{"formula": "Ga1 Ge1 Mo1", "sg": "Ia-3", "case": "pair of Ga_Ge and Ge_Ga antisite defects, charge: 0", "xc": "ML-DFT-r2SCAN", "ΔE for site exchange of a nearby atom pair [eV]": 0.1}
{"formula": "B4 Mn2 Mo1", "sg": "Immm", "case": "pair of Mn_Mo and Mo_Mn antisite defects, charge: 0", "xc": "ML-DFT-r2SCAN", "ΔE for site exchange of a nearby atom pair [eV]": 0.9}
{"formula": "Ag1 Cu2 La6", "sg": "P21/c", "case": "pair of Cu_La and La_Cu antisite defects, charge: 0", "xc": "ML-DFT-r2SCAN", "ΔE for site exchange of a nearby atom pair [eV]": 1.8}
{"formula": "Ag3 Sc1 Zn2", "sg": "P63/mmc", "case": "pair of Ag_Sc and Sc_Ag antisite defects, charge: 0", "xc": "ML-DFT-r2SCAN", "ΔE for site exchange of a nearby atom pair [eV]": 0.8}
{"formula": "SnO2 (tin dioxide)", "sg": "P-3m1", "case": "pair of O_Sn and Sn_O antisite defects, charge: 0", "xc": "ML-r2SCAN+rVV10", "ΔE for site exchange of a nearby atom pair [eV]": 11.0}
{"formula": "Ru2Sn3", "sg": "Pbcn", "case": "Sn and Ru on each other's sites, charge: 0", "xc": "ML-DFT-r2SCAN", "ΔE for site exchange of a nearby atom pair [eV]": 3.7}
{"formula": "Ag1 Ca2 Si3 Zn4", "sg": "P-4m2", "case": "pair of Si_Zn and Zn_Si antisite defects, charge: 0", "xc": "ML-DFT-r2SCAN", "ΔE for site exchange of a nearby atom pair [eV]": -0.1}
{"formula": "CaSnO3 (calcium stannate)", "sg": "R-3", "case": "pair of Sn_Ca and Ca_Sn antisite defects, charge: 0", "xc": "ML-DFT-r2SCAN", "ΔE for site exchange of a nearby atom pair [eV]": 2.2}
{"formula": "Co5 Mg2 P2 Yb1", "sg": "P4/mbm", "case": "pair of Mg_Yb and Yb_Mg antisite defects, charge: 0", "xc": "ML-DFT-r2SCAN", "ΔE for site exchange of a nearby atom pair [eV]": 0.7}
{"formula": "As5 Cs5 In2 Mg2", "sg": "P-3m1", "case": "pair of Mg_Cs and Cs_Mg antisite defects, charge: 0", "xc": "ML-DFT-r2SCAN", "ΔE for site exchange of a nearby atom pair [eV]": 1.8}
{"formula": "Ag2 Co1 Ga1 O4", "sg": "P-3m1", "case": "pair of Co_Ga and Ga_Co antisite defects, charge: 0", "xc": "ML-DFT-r2SCAN", "ΔE for site exchange of a nearby atom pair [eV]": 0.7}
{"formula": "KSi3As2P", "sg": "Pbam", "case": "As and Si on each other's sites, charge: 0", "xc": "ML-DFT-r2SCAN", "ΔE for site exchange of a nearby atom pair [eV]": 1.4}
{"formula": "Si3 Y5", "sg": "I4/mcm", "case": "pair of Y_Si and Si_Y antisite defects, charge: 0", "xc": "ML-DFT-r2SCAN", "ΔE for site exchange of a nearby atom pair [eV]": 3.8}
{"formula": "In1 Ir1 La4", "sg": "F-43m", "case": "pair of In_Ir and Ir_In antisite defects, charge: 0", "xc": "ML-DFT-r2SCAN", "ΔE for site exchange of a nearby atom pair [eV]": 1.2}
{"formula": "Ba2 Ca1 Ru3 Sb3", "sg": "P4/mmm", "case": "pair of Ru_Ca and Ca_Ru antisite defects, charge: 0", "xc": "ML-DFT-r2SCAN", "ΔE for site exchange of a nearby atom pair [eV]": 3.0}
{"formula": "Ba4 O6 Ru1", "sg": "R-3c", "case": "pair of Ru_Ba and Ba_Ru antisite defects, charge: 0", "xc": "ML-DFT-r2SCAN", "ΔE for site exchange of a nearby atom pair [eV]": 3.6}
{"formula": "In3 S4", "sg": "R-3m", "case": "pair of In_S and S_In antisite defects, charge: 0", "xc": "ML-r2SCAN+rVV10", "ΔE for site exchange of a nearby atom pair [eV]": 2.9}
{"formula": "Cu1 Pu1 S3 Sr1", "sg": "Cmcm", "case": "pair of Sr_Pu and Pu_Sr antisite defects, charge: 0", "xc": "ML-r2SCAN+rVV10", "ΔE for site exchange of a nearby atom pair [eV]": 1.2}
{"formula": "rhombohedral Nd3SiO6", "sg": "R-3", "case": "Nd/Si site exchange, charge: 0", "xc": "ML-DFT-r2SCAN", "ΔE for site exchange of a nearby atom pair [eV]": 3.6}
{"formula": "Sr2TiO4 (strontium orthotitanate)", "sg": "Pna21", "case": "pair of Ti_Sr and Sr_Ti antisite defects, charge: 0", "xc": "ML-DFT-r2SCAN", "ΔE for site exchange of a nearby atom pair [eV]": 4.3}
{"formula": "Al16 Bi6 O36 Sn1 Zn1", "sg": "I-42d", "case": "pair of Sn_Zn and Zn_Sn antisite defects, charge: 0", "xc": "ML-DFT-r2SCAN", "ΔE for site exchange of a nearby atom pair [eV]": 0.7}
{"formula": "chalcopyrite manganese germanium diphosphide", "case": "pair of Mn_Ge and Ge_Mn antisite defects, charge: 0", "xc": "ML-DFT-r2SCAN", "ΔE for site exchange of a nearby atom pair [eV]": 1.7}
{"formula": "Ge1 Pt5 Si1", "sg": "P4/mmm", "case": "pair of Ge_Pt and Pt_Ge antisite defects, charge: 0", "xc": "ML-DFT-r2SCAN", "ΔE for site exchange of a nearby atom pair [eV]": 2.4}
{"formula": "wurtzite-derived Mg2PN3", "case": "pair of N_P and P_N antisite defects, charge: 0", "xc": "ML-DFT-r2SCAN", "ΔE for site exchange of a nearby atom pair [eV]": 9.6}
{"formula": "Co1 Mn2", "sg": "Imma", "case": "pair of Mn_Co and Co_Mn antisite defects, charge: 0", "xc": "ML-DFT-r2SCAN", "ΔE for site exchange of a nearby atom pair [eV]": 0.5}
{"formula": "Be1 Hf1 O3", "sg": "Pnma", "case": "pair of Be_Hf and Hf_Be antisite defects, charge: 0", "xc": "ML-DFT-r2SCAN", "ΔE for site exchange of a nearby atom pair [eV]": 3.1}
{"formula": "Cr11 Si5", "sg": "Pm-3m", "case": "pair of Cr_Si and Si_Cr antisite defects, charge: 0", "xc": "ML-DFT-r2SCAN", "ΔE for site exchange of a nearby atom pair [eV]": 1.5}
{"formula": "Co1 Fe5 V2", "sg": "R-3", "case": "pair of Co_Fe and Fe_Co antisite defects, charge: 0", "xc": "ML-DFT-r2SCAN", "ΔE for site exchange of a nearby atom pair [eV]": -0.2}
{"formula": "O6 Ti2 W1", "sg": "P2/m", "case": "pair of Ti_W and W_Ti antisite defects, charge: 0", "xc": "ML-r2SCAN+U", "ΔE for site exchange of a nearby atom pair [eV]": -0.1}
{"formula": "Al2 Cu4 Pd1", "sg": "I4/mmm", "case": "pair of Cu_Pd and Pd_Cu antisite defects, charge: 0", "xc": "ML-DFT-r2SCAN", "ΔE for site exchange of a nearby atom pair [eV]": 0.1}
{"formula": "orthorhombic La2TiO5", "case": "pair of La_Ti and Ti_La antisite defects, charge: 0", "xc": "ML-DFT-r2SCAN", "ΔE for site exchange of a nearby atom pair [eV]": 3.1}
{"formula": "Ge1 Hf1 O6 Zn2", "sg": "C2", "case": "pair of Zn_Ge and Ge_Zn antisite defects, charge: 0", "xc": "ML-r2SCAN+rVV10", "ΔE for site exchange of a nearby atom pair [eV]": 1.3}